Estimates, from a fitted model

# ML-estimated band gap energy [electron volts]; ML-estimated static relative permittivity; ML-estimated average volume per atom [Å³/atom]
Li0.5GePb1.67Ba0.08S4 | 2.08, 37.5, 24.1
Cu2Ca3O5 (Immm, #71) | 1.58, 14.0, 12.35
Gd0.85La0.15BSb2O8 | 3.58, 11.1, 12.61
Y2Se3 | 2.22, 14.2, 27.8
AsFe3NaSe5 | 0.86, 14.5, 22.3
Na0.45Li0.3CoO2 | 1.35, 11.1, 9.43
Na1.9Cs0.1MnGe2Se6 | 1.94, 9.9, 26.9
Hg0.01Ga0.99P0.99Se0.01 | 2.23, 11.4, 20.4
Ga6Sr4O13 | 4.65, 9.9, 14.75
CsSnCl0.39Br2.61 | 1.88, 28.0, 38.1
SbTe0.8Se0.2I | 1.27, 52, 34.1
Ir0.25S0.75 | 1.72, 12.8, 16.43
Mo4Zn3K2O12 | 1.50, 12.8, 12.23
Ge0.05Sr0.9Se0.95S0.1 | 2.96, 10.5, 29.4
Ag2BaSiSe4 | 1.79, 11.7, 25.8
CeSrSi2Te6 | 1.07, 14.3, 32.5
In1.48Ga0.52Se3 | 2.00, 11.5, 27.3
Sr0.06Ba0.94Se | 3.46, 11.3, 35.4
CuV2Ta2Se11 | 0.52, 15.3, 21.5
Zn3SBr2O5 | 5.21, 6.8, 17.16
MnKBr3 | 4.30, 7.6, 29.9
Pb0.64Sn0.36Se | 0.08, 301, 28.2
Pb2.94Ca0.06Br2O2 (Pnma, #62) | 2.97, 24.9, 25.3
ZnCeCsSe3 | 2.41, 10.1, 31.8